Estimated by a model fitted to DFT

Calculations on Mg on B's site next to interstitial As in cubic BAs [F-43m] with surrogate HSE06 (remark: shallow levels aren't counted) yield a trap level Et − Ev (1-/2-) of 1.7 eV.
Calculations on a complex of Si-site Zn and an interstitial H atom in β-Si3N4 with ML-predicted HSE06 (remark: shallow levels aren't counted) yield a trap level Et − Ev (1-/3-) of 4.8 eV.
Calculations on a complex of Hf-site Na and an interstitial Fe atom in monoclinic HfO2 with ML-HSE06 (remark: shallow levels aren't counted) yield a trap depth Ec − Et (2+/1+) of 4.93 eV.
Calculations on a complex of Zr-site Ba and Zr-site Ge in monoclinic ZrO2 [P21/c, no. 14] with ML-estimated HSE06 (remark: shallow levels aren't counted) yield a trap level Et − Ev (1+/0) of 0.65 eV.
With estimated HSE06, we obtain for Ga on Mg's site next to Ge on Mg's site in MgO [Fm-3m] a binding energy (isolated defects minus complex) for EF at the CBM of 0.24 eV.
With ML-estimated HSE06, we obtain for a complex of Al-site Li and an interstitial O atom in AlN a binding energy (isolated defects minus complex) for Li_Al^{0} + O_i^{0} → (Li_Al–O_i)^{0} of 1.67 eV.
With ML-estimated HSE06, we obtain for a complex of Si-site Ge and an O-on-Si antisite defect in α-quartz SiO2 a binding energy (isolated defects minus complex) for Ge_Si^{0} + O_Si^{0} → (Ge_Si–O_Si)^{0} of 0.31 eV.
With ML-estimated HSE06, we obtain for a complex of La-site Ga and La-site Mg in A-type La2O3 a binding energy (isolated defects minus complex) for EF at midgap of 0.23 eV.
With surrogate HSE06, we obtain for a complex of Al-site Ca and Al-site Ta in theta-Al2O3 a binding energy (isolated defects minus complex) for Ca_Al^{1-} + Ta_Al^{2+} → (Ca_Al–Ta_Al)^{1+} of 1.17 eV.
With estimated HSE06, we obtain for a complex of O-site F and Ti-site Mo in rutile TiO2 a binding energy (isolated defects minus complex) for EF at midgap of -0.13 eV.
Calculations on a complex of F-site Cl and Ca-site Zn in cubic CaF2 with ML-estimated HSE06 (remark: shallow levels aren't counted) yield a trap depth Ec − Et (0/2-) of 1.21 eV.
With ML-estimated HSE06, we obtain for Nb migration by the vacancy mechanism in SiC [F-43m] (3C, on Si's site, paired with a vacancy of Si, charge +4) a migration barrier of 4.93 eV.
With ML-HSE06, we obtain for Re on Zn's site next to Si on Zn's site in ZnTe [F-43m] a binding energy (isolated defects minus complex) for Re_Zn^{1+} + Si_Zn^{0} → (Re_Zn–Si_Zn)^{1+} of 0.5 eV.
Calculations on Au on Si's site next to interstitial Cu in diamond cubic Si [Fd-3m] with ML-estimated HSE06 yield a binding energy (isolated defects minus complex) for Au_Si^{1-} + Cu_i^{1+} → (Au_Si–Cu_i)^{0} of 0.87 eV.
Calculations on a complex of Ga-site C and an interstitial Cr atom in GaN with surrogate HSE06 yield a binding energy (isolated defects minus complex) for EF at the VBM of 0.19 eV.
Calculations on a complex of Hf-site Mg and a Zr vacancy in HfZrO4 [Pc, no. 7] (alloy in an ordered configuration) with estimated HSE06 yield a binding energy (isolated defects minus complex) for Mg_Hf^{2-} + V_Zr^{2-} → (Mg_Hf–V_Zr)^{4-} of -0.02 eV.